Surrogate-model predictions

## film of cubic Laves phase PrPt2(110) on tetragonal CuGaSe2(110)
ML-r²SCAN+rVV10 results
remark: this method failed a lab check: work of separation
work of separation: 1.82 J/m²

## P4/mmm MnPt(001) on P-3m1 AgScSe2(10-10)
ML-r²SCAN+rVV10 results
remark: this method failed a lab check: work of separation
work of separation: 1.98 J/m²

## film of cubic Co2MnSi(110) on hexagonal Hf5Si3(10-10)
ML-r²SCAN+rVV10 results
work of separation: 4.07 J/m²

## film of cubic RuSi(100) on cubic BAs(110)
ML-r²SCAN+rVV10 results
work of separation: 1.98 J/m²

## film of trigonal ZrTe2(0001) on body-centered tetragonal In(110)
ML-r²SCAN+rVV10 results
work of separation: 0.48 J/m²

## film of TiSi2(111) (Fddd) on rhombohedral Ba3As2O8(01-12)
ML-r²SCAN+rVV10 results
remark: this method failed a lab check: work of separation
work of separation: 0.83 J/m²

## P21/c MoO2(010) on I4/mmm In(101)
ML-r²SCAN+rVV10 results
work of separation: 0.71 J/m²

## film of cubic Co2MnSi(110) on hexagonal LaZn5(0001)
ML-r²SCAN+rVV10 results
work of separation: 3 J/m²

## film of tetragonal FePt(101) on rock-salt InTe(100)
ML-r²SCAN+rVV10 results
work of separation: 1.41 J/m²

## Pnma SrRuO3(100) on Fd-3m TiW(110) [bcc (110)]
ML-r²SCAN+rVV10 results
work of separation: 3.66 J/m²

## Fm-3m HfN(100) on P21/c TaON(100)
ML-r²SCAN+rVV10 results
remark: this method failed a lab check: work of separation
work of separation: 2.48 J/m²

## Pb(111)/Na2O(111) stack
ML-r²SCAN+rVV10 results
remark: this method failed a lab check: a work of adhesion's change between two substrates
work of separation: 0.43 J/m²

## film of hexagonal Tm(0001) on tetragonal YSi2(001)
ML-r²SCAN+rVV10 results
work of separation: 3 J/m²

## film of rhombohedral Al4C3(0001) on cubic Rb2Te(111)
ML-r²SCAN+rVV10 results
work of separation: 0.28 J/m²

## film of hexagonal TaB2(10-11) on rhombohedral Sb2Te3(0001)
ML-r²SCAN+rVV10 results
remark: this method failed a lab check: work of separation
work of separation: 0.74 J/m²

## film of cubic Ir3Ge7(100) on loellingite FeAs2(101)
ML-r²SCAN+rVV10 results
remark: this method failed a lab check: work of separation
work of separation: 2.2 J/m²

## Ag(111)/B-terminated MgB2(0001) stack
ML-r²SCAN+rVV10 results
remark: this method has passed no lab check, and failed one on pairs that react
work of separation: 2.75 J/m²

## film of rhombohedral Ti5Al2C3(0001) on monoclinic Co2Al9(101)
ML-r²SCAN+rVV10 results
work of separation: 3.99 J/m²

## film of hcp Os(0001) on tetragonal NbPd3(101)
ML-r²SCAN+rVV10 results
work of separation: 5.33 J/m²

## film of tetragonal Ta2B(001) on pyrite-type RuSe2(100)
ML-r²SCAN+rVV10 results
remark: this method failed a lab check: work of separation
work of separation: 3.55 J/m²

## film of cubic DyH2(110) on TaN(10-11) (P-62m)
ML-r²SCAN+rVV10 results
work of separation: 2.16 J/m²

## film of hcp Os(10-10) on L12 HfIr3(100)
ML-r²SCAN+rVV10 results
work of separation: 6.43 J/m²

## film of hexagonal MoTe2(0001) on cubic PbS(111)
ML-r²SCAN+rVV10 results
work of separation: 0.27 J/m²

## film of c-BN(110) on rhombohedral RbHoO2(10-14)
ML-r²SCAN+rVV10 results
work of separation: 0.98 J/m²